crystal & space group & case & functional & remark & result \\
\hline
K2Ga3B3Te10 & R32 & - & ML-HSE06 hybrid DFT & - & estimated band-gap energy 2.04 eV \\
CdZnTe2 & Cm & N on Te's site & ML-HSE06 hybrid DFT & further charges may be stable & transition level ε(0/−) measured from the VBM 0.05 eV \\